{"compound": "AuSbS", "space_group": "Cm", "method": "ML-r²SCAN+rVV10", "remark": "without LO-TO splitting", "top zone-centre optical mode [cm-1]": 312}
{"compound": "LaIn3Ag6Se8O33", "space_group": "C2", "method": "ML-r2SCAN", "remark": "without LO-TO splitting", "top zone-centre optical mode [cm-1]": 900}
{"compound": "PdRuMoO6", "space_group": "Pc", "method": "ML-r2SCAN", "remark": "without LO-TO splitting", "top zone-centre optical mode [cm-1]": 762}
{"compound": "FeAu2CrS4", "space_group": "P-3m1", "method": "ML-r²SCAN+rVV10", "remark": "without LO-TO splitting", "top zone-centre optical mode [cm-1]": 446}
{"compound": "Zn4MnO5", "space_group": "Cm", "method": "ML-r²SCAN+U", "remark": "without LO-TO splitting", "top zone-centre optical mode [cm-1]": 546}
{"compound": "Li2CaTa2O7", "space_group": "Cmcm", "method": "ML-r2SCAN", "remark": "without LO-TO splitting", "top zone-centre optical mode [cm-1]": 915}
{"compound": "MoIr5", "space_group": "P-62m", "method": "ML-r2SCAN", "remark": "without LO-TO splitting", "top zone-centre optical mode [cm-1]": 208}
{"compound": "CsGaSi3P4", "space_group": "P2_1/m", "method": "ML-r2SCAN", "remark": "without LO-TO splitting", "top zone-centre optical mode [cm-1]": 511}
{"compound": "NiSi(LaO3)2", "space_group": "R-3", "method": "ML-r²SCAN+U", "remark": "without LO-TO splitting", "top zone-centre optical mode [cm-1]": 766}
{"compound": "TmTi2Cd2Pt2", "space_group": "P2_1", "method": "ML-r2SCAN", "remark": "without LO-TO splitting", "top zone-centre optical mode [cm-1]": 260}
{"compound": "CaZrO3", "space_group": "P1", "method": "ML-r2SCAN", "remark": "without LO-TO splitting", "top zone-centre optical mode [cm-1]": 728}
{"compound": "jarandolite (CaB3O4(OH)3)", "method": "ML-r2SCAN", "remark": "without LO-TO splitting", "top zone-centre optical mode [cm-1]": 3613}
{"compound": "Nd2Cu(SO4)2(OH)4", "space_group": "P21/c", "method": "ML-r2SCAN", "remark": "without LO-TO splitting", "top zone-centre optical mode [cm-1]": 3745}
{"compound": "Ba2CrS3F", "space_group": "P6_3/mcm", "method": "ML-r²SCAN+U", "remark": "without LO-TO splitting", "top zone-centre optical mode [cm-1]": 398}
{"compound": "BaPt2P4", "space_group": "I4/mmm", "method": "ML-r2SCAN", "remark": "without LO-TO splitting", "top zone-centre optical mode [cm-1]": 480}
{"compound": "HfMn6Si6", "space_group": "P6/mmm", "method": "ML-r2SCAN", "remark": "without LO-TO splitting", "top zone-centre optical mode [cm-1]": 480}
{"compound": "ErReS5", "space_group": "I-4", "method": "ML-PBE0", "remark": "without LO-TO splitting", "top zone-centre optical mode [cm-1]": 509}
{"compound": "B3MnSb2O6", "space_group": "P-3m1", "method": "ML-r²SCAN+U", "remark": "without LO-TO splitting", "top zone-centre optical mode [cm-1]": 1408}
{"compound": "AuSn4Sb5", "space_group": "I4/mmm", "method": "ML-r2SCAN", "remark": "without LO-TO splitting", "top zone-centre optical mode [cm-1]": 144}
{"compound": "MgNbAlS4", "space_group": "Imma", "method": "ML-r2SCAN", "remark": "without LO-TO splitting", "top zone-centre optical mode [cm-1]": 422}
{"compound": "Sr2NiTaO6", "space_group": "P-1", "method": "ML-r²SCAN+U", "remark": "without LO-TO splitting", "top zone-centre optical mode [cm-1]": 810}
{"compound": "Li2BAlO4", "space_group": "P-3m1", "method": "ML-r²SCAN+U", "remark": "without LO-TO splitting", "top zone-centre optical mode [cm-1]": 1115}
{"compound": "CuZrO3", "space_group": "Pnma", "method": "ML-r²SCAN0", "remark": "without LO-TO splitting", "top zone-centre optical mode [cm-1]": 730}
{"compound": "Lu2Ti5O13", "space_group": "Cmcm", "method": "ML-r2SCAN", "remark": "without LO-TO splitting", "top zone-centre optical mode [cm-1]": 849}